Estimates, from a fitted model

Chapter 3 focuses on ClNb3O12Pb5, with an ML-estimated volume per atom of 15.93 Å³ per atom.